Estimates, from a fitted model

Columns: ML-estimated band gap [electronvolts]; ML-estimated melting point [K]; ML-estimated high-frequency dielectric constant; ML-estimated Debye temperature [K]
Ru₂MnMoO₆ 0.65 1400 8.9 402
Rb₂V₄O₁₁ 2.06 1000 4.03 334
Sr₄Ge₃S₉Cl₂ 2.92 1200 4.36 256
CsPbI₂.₂Br₀.₈ 1.95 760 4.92 108
Cs₂NaSmCl₄.₈Br₁.₂ 6.13 1000 2.74 174
Hg₀.₉Mg₀.₁S 1.32 1000 7.7 158
SrHf0.12Ti0.88O3 (Pm-3m) 3.25 2200 5.2 510
In₂Sn₃S₃ 0.81 920 11.7 201
Ba₀.₁₅Ca₀.₈₅F₂ (Fm3̄m, no. 225) 10.92 1500 2.08 449
Li₄.₇₆Ga₀.₂₄TeO₆ 4.64 1400 3.08 570
Ge₃S₃I₂ 2.07 700 6.7 168
Ag₀.₂₄Be₂.₇₆N₂ 3.24 1900 4.58 948
MgInGaSe₄ 2.58 1200 5.8 220
Zn₇(SnO₃)₅ 3.12 1600 4.10 409
C₀.₉₂O₀.₀₈ 1.98 1600 5.3 804
GePt₂Se₆ 1.04 1100 15.0 213